# A fitted model's guesses for real and hypothetical materials (not simulated directly)

an ML model of the study of a defect (r2SCAN+rVV10, against HSE06's band edges) predicts that an interstitial hydrogen atom (Hᵢ) in Rb₄BrCl₃ (P2₁/c) (remark: further charges may be stable) has an E_form (mid-gap Fermi level, growth conditions favoring the defect) of 1.97 eV.

ML-r2SCAN+U and HSE06 gives CdFe2(PO4)2 (P21/c) an ε_inf of 3.01.

ML-r²SCAN predicts that Ti₅BiSbPd₁₂Au₅ (P3m1) has a shear modulus of elasticity of 38.5 GPa.

ML-r²SCAN gives AlGaSi₂O₇ (P1̄) a bulk modulus B0 of 182 GPa.

ML-r2SCAN+rVV10 with HSE06 band edges gives R3̄c aluminum fluoride (101̄4) on P6₃/mmc potassium phosphide (0001) a valence-band edge of the film above that of the substrate of -7.25 eV.

ML-r2SCAN with HSE06 band edges gives Al on Ge's site in Ca2GeO4 (Pnma) (remark: further charges may be stable) a (0/1−) charge transition level above the VBM of 1.96 eV.

ML-RPBE gives the BiZn₂(110) surface (Cmcm) an adsorption energy of atomic nitrogen at the GGA-RPBE level of 1.24 eV.

ML-r2SCAN with HSE06's shift predicts that a-MgAlNbSiOx (Mg:Al:Nb:Si = 61:25:10:4) (remark: a learned potential made the glass; this method failed a lab check) has a predicted optical band gap Eg from the Tauc plot of 4.70 eV.

ML-r2SCAN+D4 gives Al₂GeS₄ (P3̄m1) a predicted VBM–CBM gap of 1.44 eV.

ML-HSE06 + spin-orbit coupling predicts that the junction between Al₀.₁₈₇₅Ga₀.₈₁₂₅As₀.₉₃₇₅Sb₀.₀₆₂₅ and Al₀.₃₇₅Ga₀.₆₂₅N₀.₈₇₅Sb₀.₁₂₅, coherently strained to (110)-oriented GaAs (remark: this method failed a lab check) has a conduction-band edge of the second layer above that of the first layer of 0.15 eV.

ML-r²SCAN gives a dilute Ca solute in Ti (titanium) (P6₃/mmc) a solution energy E_sol (elemental solute reference) of 2.17 eV.

ML-r2SCAN+rVV10 gives In and Zn on each other's sites in Ti₇Zn₂In₃ (Fmmm) (charge: 0) a defect formation energy E_form of a closely spaced antisite pair of 0.12 eV.